Estimates for ideal, clean interfaces

{"formula": "Pmmn CuTe(001) on P-3m1 La2O2S(01-11)", "xc": "ML-estimated r²SCAN+rVV10", "remark": "this method failed a lab check: work of separation", "work of separation W_sep [J/m²]": 0.36}
{"formula": "CaP(10-10) on top of CeO2(110)", "xc": "ML-estimated r²SCAN+rVV10", "work of separation W_sep [J/m²]": 1.88}
{"formula": "OsB2(210) (ruthenium diboride type)–La(001) interface", "xc": "ML-estimated r²SCAN+rVV10", "remark": "this method has passed no lab check, and failed one on pairs that react", "work of separation W_sep [J/m²]": 3.17}
{"formula": "Y2SiO5(001) (X2 oxyorthosilicate type)–Hf(0001) interface", "xc": "ML-estimated r²SCAN+rVV10", "remark": "this method failed a lab check: a work of adhesion's change between two substrates", "work of separation W_sep [J/m²]": 1.8}
{"formula": "LaCd(110) on top of CaBr2(110)", "xc": "ML-estimated r²SCAN+rVV10", "remark": "this method failed a lab check: work of separation", "work of separation W_sep [J/m²]": 0.48}
{"formula": "Cu2O(111) (cuprite type)–NiAl(110) interface", "xc": "ML-estimated r²SCAN+rVV10", "remark": "this method failed a lab check: a work of adhesion's change between two substrates", "work of separation W_sep [J/m²]": 2.19}
{"formula": "PdSi(111) (MnP type)–La(111) interface", "xc": "ML-estimated r²SCAN+rVV10", "remark": "this method has passed no lab check, and failed one on pairs that react", "work of separation W_sep [J/m²]": 2.99}